Estimates for ideal, clean interfaces

ML-r2SCAN+rVV10 gives the orthorhombic Nb2B3(010)/tetragonal ZnP2(001) interface (remark: this method failed a lab check: work of separation) a work per unit area to separate the interface into two free surfaces of 2 J/m².
ML-r2SCAN+rVV10 predicts that the cubic ZrRu(100)/rhombohedral ScCl3(0001) interface (remark: this method failed a lab check: work of separation) has a work per unit area to separate the interface into two free surfaces of 0.8 J/m².
ML-r2SCAN+rVV10 predicts that the hexagonal Ti2GaC(0001)/cubic Cs(110) interface has a work per unit area to separate the interface into two free surfaces of 0.7 J/m².
ML-r2SCAN+rVV10 predicts that the cubic RbBr(100)/rhombohedral Ga2O3(10-11) interface has a work per unit area to separate the interface into two free surfaces of 0.4 J/m².
ML-r2SCAN+rVV10 predicts that the cubic Pb(100)/cubic ZrIr3(100) interface has a work per unit area to separate the interface into two free surfaces of 2.9 J/m².
ML-r2SCAN+rVV10 gives the tetragonal Mo5Ge3(110)/cubic Nb(110) interface a work per unit area to separate the interface into two free surfaces of 4.2 J/m².
ML-r2SCAN+rVV10 gives the hexagonal Mo2GaC(0001)/hexagonal SrP(10-10) interface (remark: this method failed a lab check: work of separation) a work per unit area to separate the interface into two free surfaces of 3 J/m².
ML-r2SCAN+rVV10 predicts that the rhombohedral KNO3(11-20)/triclinic In4Sn3O12(001) interface has a work per unit area to separate the interface into two free surfaces of 0.8 J/m².
ML-r2SCAN+rVV10 gives the monoclinic TaSe3(001)/tetragonal Mo3B2(201) interface a work per unit area to separate the interface into two free surfaces of 1.8 J/m².
ML-r2SCAN+rVV10 gives the cubic HfC(100)/hexagonal NiSb(10-11) interface a work per unit area to separate the interface into two free surfaces of 2.2 J/m².
ML-r2SCAN+rVV10 gives the cubic TbMg(100)/tetragonal Nb5Se4(110) interface a work per unit area to separate the interface into two free surfaces of 2.1 J/m².
ML-r2SCAN+rVV10 gives the cubic Nb3Au(110)/cubic Li(110) interface a work per unit area to separate the interface into two free surfaces of 2.2 J/m².
ML-r2SCAN+rVV10 predicts that the tetragonal CuInSe2(103)/cubic GaAs(110) interface has a work per unit area to separate the interface into two free surfaces of 0.8 J/m².
ML-r2SCAN+rVV10 predicts that the cubic CsPbCl3(110)/orthorhombic LaScO3(001) interface has a work per unit area to separate the interface into two free surfaces of 0.9 J/m².
ML-r2SCAN+rVV10 predicts that the hexagonal WC(10-10)/trigonal Ba5Ta4O15(0001) interface (remark: this method failed a lab check: work of separation) has a work per unit area to separate the interface into two free surfaces of 0.6 J/m².
ML-r2SCAN+rVV10 predicts that the cubic BaF2(111)/cubic NaCl(100) interface has a work per unit area to separate the interface into two free surfaces of 0.4 J/m².